Estimated by a model fitted to DFT

At the ML-estimated HSE06 level, Ge on the Si site beside Al substituting for C in 4H-SiC (remark: shallow levels aren't counted) shows a position of the +1/0 level above the VBM of 0.85 eV.
According to ML-HSE06, Sn on Ga's site next to interstitial Li in wurtzite GaN (P63mc) has a binding energy (positive if they attract) (Fermi level at mid-gap) of -0.45 eV.
According to ML-estimated HSE06, the nearest-neighbour configuration of F occupying one O site and a single Cr interstitial in alpha-Al2O3 (remark: shallow levels aren't counted) has a transition level above valence band (0/-1) of 6.91 eV.
According to ML-predicted HSE06, a molybdenum atom occupying a gallium site next to silicon on the gallium site in β-Ga2O3 (remark: shallow levels aren't counted) has a transition level for +3/+2 relative to the VBM of 1.78 eV.
At the ML-HSE06 level, the S-on-O substitution adjacent to one Y atom in place of a host Hf atom in monoclinic HfO2 (P21/c) shows a fixed-charge binding energy (q = +7) of 1.9 eV.
According to estimated HSE06, a nearest-neighbor pair of substitutional tantalum on the aluminum sublattice and niobium at an aluminum site in wurtzite AlN has a charge-conserving binding energy for Nb_Al(+2) + Ta_Al(+2) → Nb_Al–Ta_Al(+4) of -1.85 eV.
According to ML-predicted HSE06, a nearest-neighbor pair of a manganese interstitial and a Cl_i interstitial in diamond cubic Si (Fd-3m) has a stabilization energy of the pair in Cl_i(+1) + Mn_i(0) → Cl_i–Mn_i(+1) of 0.99 eV.
According to surrogate HSE06, substitutional Al on the Zr sublattice next to a vacant Zr site in Hf0.5Zr0.5O2 in hafnia's polar orthorhombic form, with Hf and Zr in alternate (001) planes has a E_B (neutral) of 1.13 eV.